Read every value below as a machine-learned estimate of what the stated method would give, not as a calculation or measurement. Some random noise has been added.

The surrogate DFT-HSE06 number for the pairing energy (isolated defects minus complex) for neutral pair from neutral constituents of germanium-site tin neighboring gold in an interstitial position (Sn_Ge–Auᵢ) in zinc-blende SiGe (ordered alloy) is about 0.0 eV.
When the Pd(111)-on-MoO2(-101) interface carrying C impurities at 1.1e15 cm⁻² (remark: not checked against measurements) is treated with surrogate DFT-r2SCAN, the separation energy per unit area (after relaxation, impurity kept on the side that minimizes the energy) is 0.9 J m⁻².
Our surrogate DFT-HSE06 estimate of the binding energy (positive if they attract) (between neutral defects) for a pair made of a Mn-for-Si substitution and a Be-for-Ge substitution (Mn_Si–Be_Ge) in zinc-blende SiGe (ordered arrangement of the alloy atoms) is 0.4 eV.
For the binding energy of the complex for neutral defects (energy released on pairing) for a complex of nitrogen on the carbon site and an interstitial copper atom (N_C–Cuᵢ) in zinc-blende CSi, the surrogate DFT-HSE06 value is 1.05 eV.
Method: surrogate DFT-HSE06; property: Eb for neutral pair from neutral constituents (energy cost of separating the pair); structure: a complex of tungsten on the silicon site and interstitial tantalum in zinc blende SiGe (atomically ordered alloy); value: about 2.34 eV.
If surrogate DFT-HSE06 is used for a vacancy of Se next to C on Se's site in 2H-WSe2 (P63/mmc), the resulting pair binding energy (positive means attraction) for neutral pair from neutral constituents is about 0.4 eV.
Result for interstitial Cr at the plane of contact between Y3Si5 and Ge(110) (remark: an idealized interface), surrogate DFT-r2SCAN level, segregation energy (dopant energy at the best interface site minus that inside the semiconductor): -2.20 eV.
Here the binding energy (positive if they attract) (between neutral defects) for Pd$_{i}$–Zn$_{i}$ in θ-alumina (C2/m, monoclinic) is given by surrogate DFT-HSE06 as 1.14 eV.
Result for a vacancy whose nearest neighbours include one N and two S in diamond cubic silicon (remark: all defects neutral), surrogate DFT-HSE06 level, total cluster binding energy: 8.0 eV.
Estimated binding energy of the complex (isolated defects minus complex) for neutral defects for As on S's site next to B on W's site in 2H-WS2 (P63/mmc) (surrogate DFT-HSE06): 0.8 eV.
Surrogate DFT-HSE06 | a single Au interstitial bound to a dopant-vacancy complex of composition Al3V in diamond-cubic Ge (Fd-3m) | neutral-interstitial binding energy | 4.6 eV
Here the binding energy of the complex for neutral pair from neutral constituents (isolated defects minus complex) for the aluminum-sodium pair (Alᵢ–Naᵢ) in α-Ge is given by surrogate DFT-HSE06 as 0.7 eV.
As for the Sn(100)/SnO2(101) junction incorporating Mn at an areal density of 6.4 nm^-2 (remark: not checked against measurements), the relaxed work of adhesion with surrogate DFT-r2SCAN comes out at 0.9 J m⁻².
